Compound; Method; Remark; Electron barrier from the first layer into the second [eV]
AlxGa1−xAs (x = 0.0625)/GaxAl1−xP (x = 0.125) heterostructure, coherently strained to (110)-oriented AlP0.8125Sb0.1875; ML-HSE06 + spin-orbit coupling; this method failed a lab check; -0.30
InAs1−xSbx (x = 0.125)/CdSe heterostructure, coherently strained to (001)-oriented InP; ML-HSE06 + spin-orbit coupling; this method failed a lab check; 0.14
InxAl1−xP (x = 0.0625)/GaAs heterostructure, coherently strained to (001)-oriented GaP; ML-HSE06 + spin-orbit coupling; this method failed a lab check; 0.50
InxGa1−xAs (x = 0.875)/InxAl1−xAs (x = 0.6875) heterostructure, coherently strained to (001)-oriented InP; ML-HSE06 + spin-orbit coupling; this method failed a lab check; 0.42
In0.25Al0.375Ga0.375As/In0.1875Al0.3125Ga0.5As heterostructure, coherently strained to (001)-oriented AlAs0.5P0.5; ML-HSE06 + spin-orbit coupling; this method failed a lab check; 0.03
InAs1−xPx (x = 0.875)/MgS1−xSex (x = 0.9375) heterostructure, coherently strained to (001)-oriented GaAs; ML-HSE06 + spin-orbit coupling; this method failed a lab check; 0.68
In0.25Al0.1875Ga0.5625As/In0.125Al0.1875Ga0.6875As0.75Sb0.25 heterostructure, coherently strained to (001)-oriented GaAs; ML-HSE06 + spin-orbit coupling; this method failed a lab check; 0.15
GaAs/GaAs1−xSbx (x = 0.375) heterostructure, coherently strained to (001)-oriented AlAs; ML-HSE06 + spin-orbit coupling; this method failed a lab check; 0.11
In0.8125Al0.1875P/InAs0.125P0.875 on InAs(110); ML-HSE06 + spin-orbit coupling; this method failed a lab check; -0.19
In0.625Al0.375As/In0.6875Ga0.3125As on InAs0.9375Sb0.0625(110); ML-HSE06 + spin-orbit coupling; this method failed a lab check; -0.42
Si0.5625Ge0.4375/Si0.53125Ge0.46875 on Si(001); ML-HSE06 + spin-orbit coupling; this method failed a lab check; 0.01
CdS1−xSex (x = 0.8125)/Cd0.9375Mg0.0625S0.0625Se0.9375 heterostructure, coherently strained to (001)-oriented InP; ML-HSE06 + spin-orbit coupling; this method failed a lab check; 0.06